These calculated values have been blurred a little, so none is exact.

Within approximate PBE0, the binding energy (positive if they attract) (C_O(0) + Li_Ga(-2) → C_O–Li_Ga(-2)) for a carbon–lithium defect pair ($\mathrm{C_{O}}$–$\mathrm{Li_{Ga}}$) in monoclinic Ga$_2$O$_3$ (remark: C_O–Li_Ga(-2) has rearranged away from the named sites) comes to about -0.57 eV.
If you need the binding energy (positive if they attract) (Mg_Hf(0) + Sc_Hf(-1) → Mg_Hf–Sc_Hf(-1)) for a magnesium–scandium defect pair ($\mathrm{Mg_{Hf}}$–$\mathrm{Sc_{Hf}}$) in HfO$_2$ (Pca2$_1$, no. 29) (remark: the host may rearrange around Mg_Hf(0)), approximate r²SCAN gives 0.39 eV.
Question: For a calcium–fluorine defect pair ($\mathrm{Ca_{Y}}$–$\mathrm{F_{O}}$) in cubic Y$_2$O$_3$, what is the binding energy (positive if they attract) (Ca_Y(-1) + F_O(-1) → Ca_Y–F_O(-2)) in approximate PBE0? Answer: about -0.7 eV.
We consider an aluminum–sodium defect pair ($\mathrm{Al_{Si}}$–$\mathrm{Na_{i}}$) in alpha-quartz SiO$_2$, for which the approximate r²SCAN binding energy (positive if they attract) (Al_Si(-1) + Na_i(+1) → Al_Si–Na_i(0)) is about 1.2 eV.
Our approximate r²SCAN estimate of the binding energy (positive if they attract) (La_Hf(0) + Sn_Hf(0) → La_Hf–Sn_Hf(0)) for La on Hf's site next to Sn on Hf's site in monoclinic HfO2 (P21/c) is 0.31 eV.
Within the approximate HSE approximation, the binding energy (positive if they attract) (Fermi level at mid-gap) for a fluorine–oxygen defect pair ($\mathrm{F_{O}}$–$\mathrm{O_{N}}$) in sinoite (Si$_2$N$_2$O) takes the value 0.82 eV.
Next is a zinc–zinc defect pair ($\mathrm{Zn_{In}}$–$\mathrm{Zn_{In}}$) in bixbyite In$_2$O$_3$, where approximate PBE0 puts the binding energy (positive if they attract) (Zn_In(0) + Zn_In(0) → Zn_In–Zn_In(0)) at about 1.47 eV.
In approximate HSE, the binding energy (positive if they attract) (Fermi level at mid-gap) associated with Ca on Al's site next to Mg on Al's site in wurtzite AlN (P63mc) is -0.5 eV.
For an aluminum–gallium defect pair ($\mathrm{Al_{In}}$–$\mathrm{Ga_{In}}$) in bixbyite In$_2$O$_3$, the binding energy (positive if they attract) (Fermi level at mid-gap) at the approximate HSE level of theory is about -0.25 eV.
